These calculated values have been blurred a little, so none is exact

SiGe [F-43m], Ni migration by the interstitial mechanism, ordered zinc-blende, charge 0
functional: approximate r2SCAN meta-GGA
migration barrier for 3D diffusion: 0.5 eV

monoclinic HfO<sub>2</sub>, La substituting for Hf adjacent to W substituting for Hf
functional: approximate HSE06 hybrid DFT
trap level E<sub>t</sub> − E<sub>v</sub> (+/2+): 0.74 eV

α-quartz GeO<sub>2</sub> [P3<sub>1</sub>21], diffusion of the Cl<sub>O</sub>-Va<sub>O</sub> complex, charge state +1
functional: approximate r2SCAN meta-GGA
migration barrier along [0 0 1]: 3.08 eV

bixbyite Sc<sub>2</sub>O<sub>3</sub> [Ia-3], diffusion of the F<sub>O</sub>-Va<sub>O</sub> complex, charge state +3
functional: approximate r2SCAN meta-GGA
remark: The guest and the vacancy have formal charges of one sign, so they may repel, and be kept together only by the definition
migration barrier for 3D diffusion: 1.38 eV